{"compound": "Mn2BiTaO6", "space_group": "R3, rhombohedral", "method": "ML-r2SCAN+U shifted to the HSE06 gap", "birefringence at long wavelengths": 0.04}
{"compound": "Sr3BiAlO6", "space_group": "P2_1/c, monoclinic", "method": "ML-r2SCAN shifted to the HSE06 gap", "birefringence at long wavelengths": 0.07}
{"compound": "Ca3Ni3Sb2O11", "space_group": "P-1", "method": "ML-r2SCAN+U shifted to the HSE06 gap", "birefringence at long wavelengths": 0.03}
{"compound": "AgYMo2O8", "space_group": "P-3m1", "method": "ML-r2SCAN shifted to the HSE06 gap", "birefringence at long wavelengths": 0.05}
{"compound": "SrPb(BaF4)2", "space_group": "P-3m1, trigonal", "method": "ML-r2SCAN+U shifted to the HSE06 gap", "birefringence at long wavelengths": 0.006}
{"compound": "BiNbO4", "space_group": "Cmcm", "method": "ML-r2SCAN shifted to the HSE06 gap", "birefringence at long wavelengths": 0.09}
{"compound": "K2Na2IrO4", "space_group": "C2/m, monoclinic", "method": "ML-r2SCAN shifted to the HSE06 gap", "birefringence at long wavelengths": 0.3}
{"compound": "RbEuBr3", "space_group": "R3c, rhombohedral", "method": "ML-r2SCAN+rVV10 shifted to the HSE06 gap", "birefringence at long wavelengths": 0.008}